Neural-network predictions for possibly hypothetical materials

ML-r2SCAN with HSE06's shift predicts that amorphous Hf76Te17Ti7 oxide (remark: a learned potential made the glass; this method failed a lab check) has a predicted Tauc gap of 4.1 eV.

ML-r2SCAN with HSE06's shift predicts that a-Te<sub>55</sub>Se<sub>41</sub>Sb<sub>4</sub> (remark: a learned potential made the glass; this method failed a lab check) has a predicted Tauc gap of 0.6 eV.

ML-r2SCAN with HSE06's shift predicts that amorphous Hf63Zr16Sc16Y5 oxynitride with 13% N (remark: a learned potential made the glass; this method failed a lab check) has a predicted Tauc gap of 4.1 eV.

ML-r2SCAN with HSE06's shift predicts that amorphous Zr78Al22 oxynitride with 64% N (remark: a learned potential made the glass; this method failed a lab check) has a predicted Tauc gap of 2.9 eV.

ML-r2SCAN with HSE06's shift predicts that a-HfO<sub>2</sub>-Al<sub>2</sub>O<sub>3</sub>-La<sub>2</sub>O<sub>3</sub>-BaO (15.5 mol% Al<sub>2</sub>O<sub>3</sub>, 14.9 mol% BaO and 8.7 mol% La<sub>2</sub>O<sub>3</sub>, balance HfO<sub>2</sub>) (remark: a learned potential made the glass; this method failed a lab check) has a predicted Tauc gap of 5.6 eV.

ML-r2SCAN with HSE06's shift predicts that a-Te<sub>83</sub>Ge<sub>10</sub>Se<sub>7</sub> (remark: a learned potential made the glass; this method failed a lab check) has a predicted Tauc gap of 0.6 eV.

ML-r2SCAN with HSE06's shift gives a-Si<sub>0.56</sub>Ge<sub>0.44</sub>O<sub>1.33</sub>N<sub>0.44</sub> (remark: a learned potential made the glass; this method failed a lab check) a predicted Tauc gap of 4.4 eV.

ML-r2SCAN with HSE06's shift gives amorphous Bi46Na36Ge15Al3 oxide (remark: a learned potential made the glass; this method failed a lab check) a predicted Tauc gap of 3.3 eV.

ML-r2SCAN with HSE06's shift gives a-WO<sub>3</sub>-BaO-SiO<sub>2</sub>-SnO<sub>2</sub> (29 mol% BaO, 20 mol% SiO<sub>2</sub> and 14 mol% SnO<sub>2</sub>, balance WO<sub>3</sub>) (remark: a learned potential made the glass; this method failed a lab check) a predicted Tauc gap of 4.5 eV.

ML-r2SCAN with HSE06's shift gives a-Si<sub>0.76</sub>Zr<sub>0.16</sub>B<sub>0.08</sub>O<sub>1.82</sub>N<sub>0.1</sub> (remark: a learned potential made the glass; this method failed a lab check) a predicted Tauc gap of 5.5 eV.

ML-r2SCAN with HSE06's shift gives a-Si<sub>0.57</sub>Mg<sub>0.43</sub>O<sub>0.94</sub>N<sub>0.42</sub> (remark: a learned potential made the glass; this method failed a lab check) a predicted Tauc gap of 5.1 eV.

ML-r2SCAN with HSE06's shift gives a-HfO<sub>2</sub>-TeO<sub>2</sub>-Bi<sub>2</sub>O<sub>3</sub>-BaO (33.7 mol% TeO<sub>2</sub>, 8.7 mol% Bi<sub>2</sub>O<sub>3</sub> and 5.4 mol% BaO, balance HfO<sub>2</sub>) (remark: a learned potential made the glass; this method failed a lab check) a predicted Tauc gap of 3.9 eV.

ML-r2SCAN with HSE06's shift predicts that a-Ga<sub>0.67</sub>Si<sub>0.19</sub>Ge<sub>0.14</sub>O<sub>1.38</sub>N<sub>0.19</sub> (remark: a learned potential made the glass; this method failed a lab check) has a predicted Tauc gap of 3.7 eV.

ML-r2SCAN with HSE06's shift gives amorphous Hf53Sc23Al13La11 oxide (remark: a learned potential made the glass; this method failed a lab check) a predicted Tauc gap of 5.5 eV.

ML-r2SCAN with HSE06's shift gives a-Si<sub>0.89</sub>Sr<sub>0.11</sub>O<sub>0.36</sub>N<sub>1.02</sub> (remark: a learned potential made the glass; this method failed a lab check) a predicted Tauc gap of 4.7 eV.

ML-r2SCAN with HSE06's shift gives amorphous In23Sn3Te33Se41 (remark: a learned potential made the glass; this method failed a lab check) a predicted Tauc gap of 0.8 eV.

ML-r2SCAN with HSE06's shift predicts that amorphous Hf66Al19Si15 oxide (remark: a learned potential made the glass; this method failed a lab check) has a predicted Tauc gap of 5.7 eV.

ML-r2SCAN with HSE06's shift predicts that a-Ta<sub>2</sub>O<sub>5</sub>-ZrO<sub>2</sub>-Al<sub>2</sub>O<sub>3</sub>-SiO<sub>2</sub> (40 mol% ZrO<sub>2</sub>, 7.7 mol% Al<sub>2</sub>O<sub>3</sub> and 6.2 mol% SiO<sub>2</sub>, balance Ta<sub>2</sub>O<sub>5</sub>) (remark: a learned potential made the glass; this method failed a lab check) has a predicted Tauc gap of 4.8 eV.

ML-r2SCAN with HSE06's shift predicts that a-Na<sub>2</sub>O-MgO-Al<sub>2</sub>O<sub>3</sub> (34.7 mol% MgO and 5.8 mol% Al<sub>2</sub>O<sub>3</sub>, balance Na<sub>2</sub>O) (remark: a learned potential made the glass; this method failed a lab check) has a predicted Tauc gap of 3.3 eV.

ML-r2SCAN with HSE06's shift predicts that a-In<sub>56</sub>Ge<sub>44</sub> (remark: a learned potential made the glass; this method failed a lab check) has a predicted Tauc gap of 0.3 eV.

ML-r2SCAN with HSE06's shift predicts that a-AlO<sub>0.31</sub>N<sub>0.79</sub> (remark: a learned potential made the glass; this method failed a lab check) has a predicted Tauc gap of 3.9 eV.

ML-r2SCAN with HSE06's shift predicts that amorphous Sn69Hf25Se6 oxide (remark: a learned potential made the glass; this method failed a lab check) has a predicted Tauc gap of 3.0 eV.

ML-r2SCAN with HSE06's shift gives amorphous Ge35As9Se56 (remark: a learned potential made the glass; this method failed a lab check) a predicted Tauc gap of 1.3 eV.

ML-r2SCAN with HSE06's shift predicts that a-In<sub>2</sub>O<sub>3</sub>-Al<sub>2</sub>O<sub>3</sub>-B<sub>2</sub>O<sub>3</sub> (14 mol% Al<sub>2</sub>O<sub>3</sub> and 13 mol% B<sub>2</sub>O<sub>3</sub>, balance In<sub>2</sub>O<sub>3</sub>) (remark: a learned potential made the glass; this method failed a lab check) has a predicted Tauc gap of 2.6 eV.